formula  functional  remark  Young's modulus [GPa]
amorphous Hf$_{16}$La$_{8}$W$_{8}$O$_{68}$  ML-r2SCAN+rVV10  a learned potential made the glass  87
amorphous Ge29Co6S65  ML-r2SCAN+rVV10  a learned potential made the glass  18
amorphous Si71Al29 oxynitride with 58% N  ML-r2SCAN+rVV10  a learned potential made the glass  188
amorphous tin-tellurium (53 at.% Sn and 47 at.% Te)  ML-r2SCAN+rVV10  a learned potential made the glass  27
amorphous Pb$_{11.2}$Ge$_{10.8}$Nb$_{7.7}$Ta$_{5.2}$O$_{65.1}$  ML-r2SCAN+rVV10  a learned potential made the glass  51
amorphous calcium-bismuth-boron (78 at.% Ca, 2 at.% Bi and 20 at.% B)  ML-r2SCAN meta-GGA  a learned potential made the glass; the modulus is about 15% above a fully relaxed glass's  20
amorphous iron-molybdenum-germanium (31 at.% Fe, 11 at.% Mo and 58 at.% Ge, 2.248 g/cc)  ML-r2SCAN+rVV10  a learned potential made the glass  108
amorphous Sn57As25Zr11In7 oxide  ML-r2SCAN+rVV10  a learned potential made the glass  107
amorphous titanium-aluminum-zirconium (46 at.% Ti, 30 at.% Al and 24 at.% Zr)  ML-r2SCAN meta-GGA  a learned potential made the glass; the modulus is about 15% above a fully relaxed glass's  105
amorphous iron-tungsten-boron (57 at.% Fe, 17 at.% W and 26 at.% B)  ML-r2SCAN meta-GGA  a learned potential made the glass; the modulus is about 15% above a fully relaxed glass's  203
amorphous In$_{30.6}$P$_{6.7}$O$_{62.7}$  ML-r2SCAN+rVV10  a learned potential made the glass  93
amorphous Zn$_{23.1}$In$_{16.7}$W$_{3}$O$_{57.2}$  ML-r2SCAN+rVV10  a learned potential made the glass  96
amorphous Al$_{30.9}$Ti$_{3.8}$Nb$_{2.3}$Zr$_{1.1}$O$_{61.9}$  ML-r2SCAN+rVV10  a learned potential made the glass  154
amorphous Fe51P23B26  ML-r2SCAN meta-GGA  a learned potential made the glass; the modulus is about 15% above a fully relaxed glass's  179
amorphous N:H (71 at.% N and 29 at.% H, 2.340 g/cc)  ML-r2SCAN+rVV10  a learned potential made the glass  182
amorphous Ga$_{3}$Sb  ML-r2SCAN+rVV10  a learned potential made the glass  59
amorphous Zr$_{14.3}$Hf$_{10.8}$Y$_{9.8}$O$_{65}$  ML-r2SCAN+rVV10  a learned potential made the glass  135
amorphous arsenic-selenium-sulfur (43 at.% As, 45 at.% Se and 12 at.% S)  ML-r2SCAN+rVV10  a learned potential made the glass  15
amorphous Ge50Sb16Se16Te18  ML-r2SCAN+rVV10  a learned potential made the glass  37
amorphous Zn$_{26.6}$Si$_{15.6}$O$_{57.8}$  ML-r2SCAN+rVV10  a learned potential made the glass  79
amorphous Pd87Ti13  ML-r2SCAN meta-GGA  a learned potential made the glass; the modulus is about 15% above a fully relaxed glass's  86
amorphous Hf$_{20.5}$Y$_{8.7}$Si$_{5.6}$O$_{65.2}$  ML-r2SCAN+rVV10  a learned potential made the glass  126
amorphous Hf$_{32.4}$Al$_{6.6}$O$_{33.5}$N$_{27.4}$  ML-r2SCAN+rVV10  a learned potential made the glass  167
amorphous Al$_{32.4}$La$_{7.6}$O$_{60}$  ML-r2SCAN+rVV10  a learned potential made the glass  123
amorphous indium-tellurium-selenium-sulfur (33 at.% In, 13 at.% Te, 49 at.% Se and 5 at.% S)  ML-r2SCAN+rVV10  a learned potential made the glass  30
amorphous cobalt-phosphorus (55 at.% Co and 45 at.% P)  ML-r2SCAN meta-GGA  a learned potential made the glass; the modulus is about 15% above a fully relaxed glass's  169
amorphous Sb11Ge6Se83  ML-r2SCAN+rVV10  a learned potential made the glass  14
amorphous Nb$_{27.3}$Hf$_{1.4}$O$_{71.2}$  ML-r2SCAN+rVV10  a learned potential made the glass  67
amorphous Nb$_{13}$Ba$_{11.6}$Zr$_{5.6}$Si$_{4.9}$O$_{65}$  ML-r2SCAN+rVV10  a learned potential made the glass  60
amorphous Co53K39Ti8  ML-r2SCAN meta-GGA  a learned potential made the glass; the modulus is about 15% above a fully relaxed glass's  26
amorphous SiC$_{0.111}$ (2.458 g/cc)  ML-r2SCAN+rVV10  a learned potential made the glass  133
amorphous tin-hydrogen (74 at.% Sn and 26 at.% H, 2.146 g/cc)  ML-r2SCAN+rVV10  a learned potential made the glass  55